| compound | symmetry | system | theory | remark | result |
|---|---|---|---|---|---|
| Sr3ScV2O9 | P-3m1 | - | ML-r²SCAN+U | - | modulus of rigidity 106 GPa |
| CaMg5Rh2 | Immm | - | ML-r²SCAN | - | modulus of rigidity 24.8 GPa |
| GaAs0.6875Sb0.3125/Al0.6875Ga0.3125As0.625Sb0.375, (001) orientation, at the in-plane lattice constant of GaAs | - | - | ML-HSE06+SOC | this method failed a lab check | conduction band offset of Al0.6875Ga0.3125As0.625Sb0.375 with respect to GaAs0.6875Sb0.3125 0.11 eV |
| crystalline Ru3Rh/a-HfO2 interface, with 7 interfacial O atoms per nm² | - | - | ML-r²SCAN | a learned potential made the glass; this method failed a lab check | eWF 5.70 eV |
| Nb2Se on ZnTe(001) | - | - | ML-r²SCAN with HSE06 band edges | this method failed a lab check | electron Schottky barrier 1.35 eV |
| Sc3Ge2RuRh2 | R3m | - | ML-r²SCAN | - | average linear thermal expansion coefficient at room temperature 10.1 ppm/K |
| Sr2ThGe4O12 | P4/nbm | (111) surface | ML-GGA-PBEsol | - | E_surf 1.05 J m⁻² |
| AuAsTe4 | C2/m | - | ML-r²SCAN+rVV10 | - | bulk modulus K 54 GPa |
| a-Ge24Sb10Te66 | - | - | an ML model of a learned potential | - | mass density ρm 5.56 g/cm^3 |
| Sr0.5Ca0.5SnO3/KNbO3, (001) orientation, at the in-plane lattice constant of K0.5Ag0.5TaO3 | - | - | an ML model of a dielectric-dependent hybrid+SOC | this method failed a lab check | conduction band offset of KNbO3 with respect to Sr0.5Ca0.5SnO3 -1.14 eV |
| a-In20Te65Se15 | - | - | ML-r²SCAN with HSE06's shift | a learned potential made the glass; this method failed a lab check | predicted Tauc-plot optical bandgap 0.73 eV |
| NiTi/a-ZrO2 interface, with 7 interfacial O atoms per nm² | - | - | ML-r²SCAN | a learned potential made the glass; this method failed a lab check | eWF 3.80 eV |
| Cu3ZnAlSnO6 | C2 | - | ML-r²SCANh | - | high-frequency dielectric constant ε∞ 4.63 |
| Fm-3m MgO (100) on Fm-3m CaSe (100), lattice match 2 | - | - | ML-r²SCAN+rVV10 with HSE06 band edges | - | valence band offset of MgO with respect to CaSe -1.70 eV |
| Bi2Fe2O7 | Fd-3m | - | ML-r²SCAN+U | - | plasma energy ħω_p 1.57 eV |
| BaZn | R-3m | - | ML-r²SCAN+rVV10 | - | formation energy from the elements -0.18 eV per atom |